Rough figures, taken from calculations and perturbed at random.

The short answer is that the approximate r2SCAN 3D migration barrier for diffusion of the Ti$_{\mathrm{Ca}}$-Vac$_{\mathrm{Ca}}$ complex in fluorite-type calcium fluoride (q=0) is 1.8 eV.
Approximate r2SCAN 3D migration barrier for diffusion of the Mn$_{\mathrm{Al}}$-Vac$_{\mathrm{Al}}$ complex in fcc aluminum: 1.38 eV.
System: Co migration by the interstitial mechanism in WSe2 (P63/mmc, bulk 2H, charge 0, unpaired electrons: 1) (remark: At the lowest form or the saddle a carrier is only weakly bound, and spreads over much of the supercell); functional: approximate HSE06; migration energy in the (0 0 1) plane: about 0.39 eV.
We consider interstitial Ti diffusion in α-quartz germanium dioxide (q=+4), for which the approximate r2SCAN barrier to migration in the [0 0 1] direction is about 0.62 eV.
The approximate HSE06 data give the barrier to migration in the [0 0 1] direction for interstitial Au diffusion in polar orthorhombic hafnium oxide (q=+3) as 2.0 eV.
Q: What is the approximate HSE06 migration energy in the (0 0 1) plane for interstitial Zn diffusion in hexagonal boron nitride (q=+2)? A: 0.31 eV.
Here the barrier to migration in the [0 0 1] direction for interstitial In diffusion in α-quartz germanium dioxide (q=+3) is given by approximate HSE06 as 0.14 eV.
Evaluating the migration energy in the (0 0 1) plane for interstitial He diffusion in tetragonal tin monoxide (q=0) with approximate HSE06 gives 0.5 eV.
